Estimated by a model fitted to DFT

1. monoclinic HfO2 (P21/c), Se on O's site next to interstitial Cu: surrogate HSE06 binding energy (positive if they attract) (Se_O(+4) + Cu_i(+2) → Se_O–Cu_i(+6)) -1.38 eV
2. 2H-WSe2, Ca on the W site next to Nb on the W site: ML-predicted HSE06 binding energy (positive if they attract) (Ca_W(-2) + Nb_W(-1) → Ca_W–Nb_W(-3)) -0.91 eV
3. α-Al2O3 (R-3c), Fe on the Al site next to an interstitial Mn atom: estimated HSE06 (remark: shallow levels aren't counted) transition level above valence band (+3/+2) 1.39 eV
4. zincblende ZnSe (F-43m), In on the Zn site next to Zr on the Zn site: estimated HSE06 (remark: shallow levels aren't counted) transition level above valence band (+3/+2) 1.49 eV
5. Si2N2O (Cmc21), B migration by the interstitial mechanism, orthorhombic, charge 0: surrogate HSE06 migration barrier 2.08 eV
6. CuAu-I ordered In0.5Ga0.5As, Ge on the In site next to La on the Ga site, an ordered alloy: ML-estimated HSE06 binding energy (positive if they attract) (Ge_In(+1) + La_Ga(0) → Ge_In–La_Ga(+1)) 0.19 eV
7. YF3 (Pnma), Ta migration by the interstitial mechanism, orthorhombic, charge +5: ML-estimated r2SCAN migration barrier 2.59 eV
8. CaF2 (Fm-3m), P on the Ca site next to an interstitial C atom: ML-estimated HSE06 binding energy (positive if they attract) (P_Ca(+1) + C_i(-1) → P_Ca–C_i(0)) 3.42 eV
9. monoclinic Ga2O3, Nb on the Ga site next to an interstitial Fe atom: ML-predicted HSE06 binding energy (positive if they attract) (Nb_Ga(+2) + Fe_i(+1) → Nb_Ga–Fe_i(+3)) -0.88 eV
10. InGaZnO4 (P2/m), indium–zinc divacancy, an ordered alloy: ML-HSE06 binding energy (positive if they attract) (v_In(0) + v_Zn(-2) → v_In–v_Zn(-2)) 0.77 eV
11. BN (F-43m), N antisite on the B site next to Si on the N site: surrogate HSE06 binding energy (positive if they attract) (N_B(+1) + Si_N(-1) → N_B–Si_N(0)) 4.14 eV
12. zircon (ZrSiO4), Cl on the O site next to Fe on the Si site: ML-predicted HSE06 (remark: shallow levels aren't counted) transition level above valence band (+1/0) 1.36 eV